Properties predicted by machine learning for possibly hypothetical materials (not calculations).

ML-r²SCAN+rVV10 shifted to the HSE06 gap predicts that Pb₇H₇MgNO₆ [C2/c] has an α_direct at λ = 589 nm of 0.0 per μm.

ML-r²SCAN+rVV10 shifted to the HSE06 gap gives C₄H₃FN₂O₂ [P2₁/c] an α_direct at λ = 589 nm of 0.0 per μm.

ML-r²SCAN shifted to the HSE06 gap + SOC gives CsScF4 [Cmcm] an α_direct at λ = 589 nm of 0.0 per μm.

ML-r²SCAN+rVV10 shifted to the HSE06 gap predicts that Ba2Sr3Ge3Se8 [P1] has an α_direct at λ = 589 nm of 2.7 per μm.

ML-r²SCAN shifted to the HSE06 gap predicts that BiTaO4 [P2/c] has an α_direct at λ = 589 nm of 0.0 per μm.

ML-r²SCAN shifted to the HSE06 gap gives ScYFe₂O₄ [P3̄m1] an α_direct at λ = 589 nm of 0.7 per μm.

ML-r²SCAN shifted to the HSE06 gap predicts that GeRuSe [P2₁/c] has an α_direct at λ = 589 nm of 24.9 per μm.

ML-r²SCAN shifted to the HSE06 gap predicts that MgAu2F8 [P21/c] has an α_direct at λ = 589 nm of 0.0 per μm.

ML-r²SCAN+rVV10 shifted to the HSE06 gap gives Mn₁₆H₁₀O₂S [Cm] an α_direct at λ = 589 nm of 10.9 per μm.

ML-r²SCAN+rVV10 shifted to the HSE06 gap predicts that Mg₂As₂Se₆ [R3̄] has an α_direct at λ = 589 nm of 0.0 per μm.

ML-r²SCAN+rVV10 shifted to the HSE06 gap predicts that NaSc(NH2)4 [Pc] has an α_direct at λ = 589 nm of 0.0 per μm.

ML-r²SCAN+rVV10 shifted to the HSE06 gap predicts that C₁₃H₆CrO₅ [P1̄] has an α_direct at λ = 589 nm of 0.0 per μm.

ML-r²SCAN+U shifted to the HSE06 gap gives Al₆Co₄Cu₂Ir₃WO₁₆ [P1̄] an α_direct at λ = 589 nm of 0.3 per μm.

ML-r²SCAN shifted to the HSE06 gap gives SnMg₂F₈ [I4̄] an α_direct at λ = 589 nm of 0.0 per μm.

ML-r²SCAN+rVV10 shifted to the HSE06 gap gives Ag₂CdBr₄ [I4̄2m] an α_direct at λ = 589 nm of 0.0 per μm.

ML-r²SCAN+rVV10 shifted to the HSE06 gap gives C15H12F2Br4O [P-1] an α_direct at λ = 589 nm of 0.0 per μm.

ML-r²SCAN shifted to the HSE06 gap gives La₁₆CoCu₇Pd₈O₄₈ [P2₁/c] an α_direct at λ = 589 nm of 0.9 per μm.

ML-r²SCAN shifted to the HSE06 gap predicts that CaSbO2Cl [P21/m] has an α_direct at λ = 589 nm of 0.0 per μm.

ML-r²SCAN shifted to the HSE06 gap gives CaLuO(BO₃) [Pnma] an α_direct at λ = 589 nm of 0.0 per μm.

ML-r²SCAN shifted to the HSE06 gap + SOC predicts that Ba₂SiPo₂S₂ [P2₁/m] has an α_direct at λ = 589 nm of 4.8 per μm.

ML-r²SCAN+rVV10 shifted to the HSE06 gap predicts that CaYSe₂F [P4/nmm] has an α_direct at λ = 589 nm of 0.5 per μm.

ML-r²SCAN+U shifted to the HSE06 gap predicts that Sr4CaMo3O12 [Immm] has an α_direct at λ = 589 nm of 16.5 per μm.

ML-r²SCAN+rVV10 shifted to the HSE06 gap predicts that La2YAlTe6 [Cmc21] has an α_direct at λ = 589 nm of 2.7 per μm.

ML-r²SCAN+U shifted to the HSE06 gap gives Nb₃P₆O₂₀ [C222₁] an α_direct at λ = 589 nm of 0.8 per μm.

ML-r²SCAN+rVV10 shifted to the HSE06 gap gives K₄NaInS₄ [I222] an α_direct at λ = 589 nm of 0.0 per μm.

ML-r²SCAN shifted to the HSE06 gap gives CaCu₇Hg₇HO₁₂ [P4mm] an α_direct at λ = 589 nm of 0.1 per μm.

ML-r²SCAN shifted to the HSE06 gap gives MgGe₃Se₄ [Pm] an α_direct at λ = 589 nm of 21.2 per μm.

ML-r²SCAN+rVV10 shifted to the HSE06 gap predicts that CdMn₃Br₈ [R3̄m] has an α_direct at λ = 589 nm of 0.0 per μm.

ML-r²SCAN shifted to the HSE06 gap predicts that Ca₄GaIrO₆ [Pbcm] has an α_direct at λ = 589 nm of 0.0 per μm.

ML-r²SCAN+rVV10 shifted to the HSE06 gap gives C₁₀H₁₀CdCl₂P₂S₂ [C2/c] an α_direct at λ = 589 nm of 0.0 per μm.

ML-r²SCAN+rVV10 shifted to the HSE06 gap predicts that TlF₃·H₂O [Cm] has an α_direct at λ = 589 nm of 0.0 per μm.

ML-r²SCAN shifted to the HSE06 gap gives Cs₂RbFeAg₃F₈ [R3m] an α_direct at λ = 589 nm of 0.0 per μm.